Calculated results with some random noise added

At the approximate HSE06 level, H at an interstitial site paired with one C atom in place of a host O atom at nearest-neighbour distance in polar orthorhombic HfO2 (Pca21) shows a transition level above valence band (+3/+1) of 2.56 eV.
At the approximate HSE06 level, the N_O substitutional defect with substitutional N on the O site as its nearest neighbour in θ-Al2O3 (C2/m) shows a transition level above valence band (+3/+2) of 0.59 eV.